Estimated by a model fitted to DFT

{"compound": "theta-Al2O3", "system": "Sn-on-Al substitution as a nearest neighbour of one Mn atom in an interstitial position", "method": "estimated HSE06", "remark": "shallow levels aren't counted", "transition level for +1/0 relative to the VBM [eV]": 4.77}
{"compound": "h-BN", "space_group": "P63/mmc", "system": "C atom occupying a B site next to Zn replacing a B atom", "method": "ML-predicted HSE06", "remark": "shallow levels aren't counted", "ε(+1/0) referenced to the valence band edge [eV]": 0.61}
{"compound": "beta-Ga2O3", "space_group": "C2/m", "system": "N substituting for O and the C_i defect on neighbouring sites", "method": "ML-estimated HSE06", "remark": "shallow levels aren't counted", "thermodynamic +1/0 level above the valence band [eV]": 3.46}
{"compound": "bixbyite In2O3", "space_group": "Ia-3", "system": "P on In's site next to interstitial O", "method": "surrogate HSE06", "remark": "shallow levels aren't counted", "+2/0 level relative to the VBM [eV]": 1.71}
{"compound": "4H-SiC", "system": "1NN complex of Sc on the C sublattice with one Cl atom in place of a host C atom", "method": "estimated HSE06", "remark": "shallow levels aren't counted", "transition level above valence band (+2/+1) [eV]": 2.21}
{"compound": "monoclinic HfO2", "space_group": "P21/c", "system": "Cu_i defect and the Na_i defect side by side", "method": "ML-estimated HSE06", "remark": "shallow levels aren't counted", "location of ε(-1/-2) above the valence band edge [eV]": 5.67}
{"compound": "diamond cubic Si", "space_group": "Fd-3m", "system": "interstitial Na with the Pd_Si substitutional defect as its nearest neighbour", "method": "ML-HSE06", "remark": "shallow levels aren't counted", "ε(+1/0) referenced to the valence band edge [eV]": 0.52}